Surrogate-model predictions

Calculations on the nitrogen-fluorine pair (N_O–F_i) in α-quartz germanium(IV) oxide with ML-hybrid DFT (HSE06) (remark: shallow levels aren't counted) yield an E_CBM - E(2+/+) of 4.64 eV.